Machine-learning estimates, not calculations

crystal	functional	remark	work of separation [J/m²]
orthorhombic PtGe₂(101) on B2 TmTl(111)	estimated r2SCAN+rVV10	-	2.47
perovskite Ti₃AlN(110) on orthorhombic KO(110)	estimated r2SCAN+rVV10	this method failed a lab check: work of separation	3.3
CrB-type TaB(001) on hexagonal BN(0001)	estimated r2SCAN+rVV10	this method failed a lab check: work of separation	0.76
cubic Ir(110) on tetragonal Hf₅Te₄(100)	estimated r2SCAN+rVV10	-	3.91